This document contains no calculations or measurements, only machine-learned estimates of what each named method would give. Some random noise has been added.

Note on Ag(111) in contact with MgAl2O4(001) (spinel structure) across an interface containing 3.1 atoms/nm² of O (remark: not checked against measurements): relaxed separation energy per unit area with ML-predicted r2SCAN is 0.7 J/m².
[ML-predicted HSE06] The defect-pair binding energy (all species neutral, positive for attraction) for one O atom in place of a host F atom as a nearest neighbour of an interstitial Mo atom in fluorite CaF2 is 6.5 eV.
If you need the segregation energy (negative when the best interface site is more stable than a site inside the semiconductor) for Co at an interstitial site at the Ge(111) face beneath a layer of TaGe2 (remark: an idealized interface), ML-predicted r2SCAN gives -2.2 eV.
Here the pair dissociation energy (energy needed to split the neutral pair into isolated neutral defects) for Co on the Ge sublattice with a single Pt atom replacing Si as its nearest neighbour in SiGe, ordered as zinc blende (the real alloy is random) is given by ML-predicted HSE06 as 0.6 eV.
Here the work of separation for Ir(001) in contact with rutile-type RuO2(110) across an interface containing 8.9e14 C atoms per square centimetre (remark: not checked against measurements) is given by ML-predicted r2SCAN as 2.09 J/m².
The entry for interstitial Cu in the interfacial region of Os/Si(001) (remark: an idealized interface) records the ML-predicted r2SCAN segregation energy per atom (most stable interface position minus a position inside the semiconductor) as about -1.7 eV.
With ML-predicted HSE06, the binding energy for Ru on the Ga sublattice paired with vanadium at an interstitial site at nearest-neighbour distance in GaP (F-43m) (remark: all defects neutral) is about 1.44 eV.
Applied to an extra Al atom between lattice sites trapped by a vacancy with three Al on neighbouring lattice sites in Ge (Fd-3m) (remark: all defects neutral), ML-predicted HSE06 gives the incremental interstitial binding energy as about 3.19 eV.
Property: relaxed film-substrate work of separation; system: a film of Cu(111) on Pd2Si(10-11) (Fe2P structure) with a sheet density of 9.4e14 Zr atoms per cm² at the interface (remark: not checked against measurements); ML-predicted r2SCAN value: 3.1 J/m².
Turning to the Bi-on-Si substitution at the interface of Si(111) with an overlayer of Os (remark: an idealized interface), the ML-predicted r2SCAN energy of segregation (dopant at the optimal interface site minus dopant in the semiconductor) amounts to -0.6 eV.
